Approximate values: calculated results with some random noise added.

Method: approximate r2SCAN meta-GGA; property: unrelaxed work of separation; structure: a TaV/a-SiO₂ gate stack (remark: a learned potential made the glass); value: about 2.20 J/m².
At the approximate r2SCAN meta-GGA level, the unrelaxed work of separation for a Co₃Hf/a-HfSiO₄ gate stack (remark: a learned potential made the glass) is about 1.8 J/m².
If you need the unrelaxed work of separation for a largely disordered HfZn/a-HfO₂ gate stack (remark: a learned potential made the glass), approximate r2SCAN meta-GGA gives about 3.1 J/m².
For Al3Si on amorphous HfO2 (remark: a learned potential made the glass), the unrelaxed work of separation expected from approximate r2SCAN meta-GGA is 2.46 J/m².
Turning to a Sn/a-SiO₂ gate stack (remark: a learned potential made the glass), the approximate r2SCAN meta-GGA unrelaxed work of separation amounts to about 0.5 J/m².
If approximate r2SCAN meta-GGA is used for a crystalline OsTa/a-Al₂O₃ gate stack, with 2 O/nm² at the interface (remark: a learned potential made the glass), the resulting unrelaxed work of separation is 2.53 J/m².
For largely disordered TlV on amorphous Al2O3 with 2 O/nm² between them (remark: a learned potential made the glass), the approximate r2SCAN meta-GGA unrelaxed work of separation is 1.74 J/m².
Evaluating the unrelaxed work of separation for crystalline MoN on amorphous ZrO2 with 7 O/nm² between them (remark: a learned potential made the glass) with approximate r2SCAN meta-GGA gives 4.00 J/m².
Based on approximate r2SCAN meta-GGA, the unrelaxed work of separation for crystalline V3Nb on amorphous Al2O3 (remark: a learned potential made the glass) is estimated at 3.78 J/m².
